Approximate values from a learned model for possibly hypothetical materials.

## Rb$_{4}$MgAs$_{2}$Au$_{2}$S$_{7}$ (space group Pmm2)
ML-r2SCAN+rVV10 results
mean electron effective mass: 0.60 m_e

## Cs6H4Se (space group Cmcm)
ML-r2SCAN+rVV10 results
mean electron effective mass: 0.80 m_e

## zinc molybdenum oxide ZnMoO$_{4}$ (space group C2/m)
ML-r²SCAN results
mean electron effective mass: 3.4 m_e

## SnC$_{2}$NH$_{8}$I$_{3}$ (space group Pm)
ML-r²SCAN results
mean electron effective mass: 0.49 m_e